formula	symmetry	theory	result
orthorhombic CaYAg10	#47	ML-DFT-r2SCAN	formation energy with SOC -0.13 eV/atom
orthorhombic BaLa2	#71	ML-DFT-r2SCAN	bulk modulus divided by modulus of rigidity 1.60
Ba7In2Si10Au19	R3	ML-DFT-r2SCAN	ε″ (interband, 1.25 eV) 23.4
monoclinic Ca2LaSbO6	#7	ML-DFT-r2SCAN	E_coh per atom 5.71 eV/atom
orthorhombic YAlAs2	#26	ML-DFT-r2SCAN	mass per unit volume 4.70 g cm⁻³
Rh(001)/Ta-terminated tungsten carbide-structured TaN(10−12) stack	-	ML-r2SCAN+rVV10	interfacial separation 1.66 Å
Nb2ZnZr	P4/mmm	ML-DFT-r2SCAN	color coordinate L* 80.3
Ti2Ni2In3	C2/m	ML-DFT-r2SCAN	reflectivity at 550 nm 51.5 %
tetragonal ordered Ta0.5Nb0.5V2Mo	#115	ML-DFT-r2SCAN	12 component of the elastic stiffness tensor in Voigt notation 147 GPa
FeRb2Te	R-3m	ML-r2SCAN+rVV10	energy separation to the next conduction band 0.53 eV
hexagonal Hf2InB2	#187	ML-DFT-r2SCAN	ε″ (interband, 3 eV) 15.4
monoclinic NiPAs	#14	ML-DFT-r2SCAN	33 component of the elastic stiffness tensor in Voigt notation 270 GPa